# Approximate values from a learned model for known or invented materials (not first-principles results)

[ML-r²SCAN+rVV10 with HSE06 band edges] hexagonal TaB2(10-12) contact to hexagonal CuScO2(11-20) (remark: this method failed a lab check): ΦBn = 1.59 eV